ML-r2SCAN shifted to the HSE06 gap predicts that NaSr2TcN4 (Pmn21) has a static index of refraction (electronic only) of 2.30. ML-r2SCAN+U+rVV10 shifted to the HSE06 gap predicts that KAgFe2Cl8 (C2/m) has a static index of refraction (electronic only) of 1.84. ML-r2SCAN shifted to the HSE06 gap gives MgZn2TeO6 (C2/c) a static index of refraction (electronic only) of 1.84. ML-r2SCAN shifted to the HSE06 gap + SOC predicts that Hf2Pt2IrSb (I-42d) has a static index of refraction (electronic only) of 4.02. ML-r2SCAN+rVV10 shifted to the HSE06 gap gives C7H13GeO2 (P-1) a static index of refraction (electronic only) of 1.69. ML-r2SCAN+rVV10 shifted to the HSE06 gap gives Pb2GeCl6 (P-31m) a static index of refraction (electronic only) of 2.11. ML-r2SCAN+rVV10 shifted to the HSE06 gap predicts that Ba2MgZrSe5 (Cmc21) has a static index of refraction (electronic only) of 2.55. ML-r2SCAN+U shifted to the HSE06 gap predicts that RbFeSbF6 (C2) has a static index of refraction (electronic only) of 1.558. ML-r2SCAN+rVV10 shifted to the HSE06 gap gives phosphorus pentafluoride (Cmc21) a static index of refraction (electronic only) of 1.370. ML-r2SCAN+U shifted to the HSE06 gap gives FeHP2O7 (P21) a static index of refraction (electronic only) of 1.69. ML-r2SCAN shifted to the HSE06 gap predicts that Sc2SbO5H (P21/c) has a static index of refraction (electronic only) of 2.05. ML-r2SCAN+rVV10 shifted to the HSE06 gap gives Mg2CoSi3Te3O15 (C2/c) a static index of refraction (electronic only) of 1.89. ML-r2SCAN+rVV10 shifted to the HSE06 gap predicts that C12H7FCl2O3S (P-1) has a static index of refraction (electronic only) of 1.77. ML-r2SCAN+rVV10 shifted to the HSE06 gap gives C12H10SN8 (P-1) a static index of refraction (electronic only) of 1.85. ML-r2SCAN+rVV10 shifted to the HSE06 gap predicts that K3Na3Br4F2 (P-1) has a static index of refraction (electronic only) of 1.592. ML-r2SCAN+U shifted to the HSE06 gap predicts that Ag3VF6 (P21/c) has a static index of refraction (electronic only) of 1.70. ML-r2SCAN shifted to the HSE06 gap gives BaZr(AsO4)2 (P-3) a static index of refraction (electronic only) of 1.74. ML-r2SCAN+rVV10 shifted to the HSE06 gap gives Na3Ca2VSe6 (C2/m) a static index of refraction (electronic only) of 3.00. ML-r2SCAN shifted to the HSE06 gap gives Sn2GeRhAuS8 (P1) a static index of refraction (electronic only) of 2.88. ML-r2SCAN shifted to the HSE06 gap gives Ba3La2WN6 (C2/m) a static index of refraction (electronic only) of 2.78. ML-r2SCAN+rVV10 shifted to the HSE06 gap predicts that C15H18I2O (C2) has a static index of refraction (electronic only) of 1.82. ML-r2SCAN+U+rVV10 shifted to the HSE06 gap predicts that titanium oxybromide (Pmmn) has a static index of refraction (electronic only) of 2.06. ML-r2SCAN+rVV10 shifted to the HSE06 gap gives C6H8Br2N4 (C2/c) a static index of refraction (electronic only) of 1.79. ML-r2SCAN+rVV10 shifted to the HSE06 gap predicts that Ca32H24N2O14Rh2 (P-1) has a static index of refraction (electronic only) of 2.07. ML-r2SCAN shifted to the HSE06 gap gives NaAcOS (C2221) a static index of refraction (electronic only) of 2.04. ML-r2SCAN+U shifted to the HSE06 gap gives Fr2TlFeO4 (I-4) a static index of refraction (electronic only) of 2.01. ML-r2SCAN shifted to the HSE06 gap gives LaSc3N4 (P2/c) a static index of refraction (electronic only) of 3.07. ML-r2SCAN shifted to the HSE06 gap predicts that CsSbBrF3 (P-1) has a static index of refraction (electronic only) of 1.73. ML-r2SCAN shifted to the HSE06 gap predicts that NaK2AuO2 (Pnnm) has a static index of refraction (electronic only) of 1.83. ML-r2SCAN shifted to the HSE06 gap gives RaCa2TeO7 (Pmm2) a static index of refraction (electronic only) of 1.82. ML-r2SCAN+U shifted to the HSE06 gap predicts that PbCu2Ge2O7 (Cmcm) has a static index of refraction (electronic only) of 1.94. ML-r2SCAN shifted to the HSE06 gap predicts that CuInHfSe4 (Imma) has a static index of refraction (electronic only) of 3.18.